Calculated results with some random noise added

At the approximate HSE06 level, a P atom occupying a N site in wurtzite GaN (P63mc) shows a position of the +1/0 level above the VBM of -0.12 eV.